Approximate values from a learned model for real and hypothetical materials.

Th₂Ba₂Cs₄Se₃S₆ in P1̄; ML-r²SCAN+SOC; spin-orbit-induced spin splitting in the valence band 0.00 meV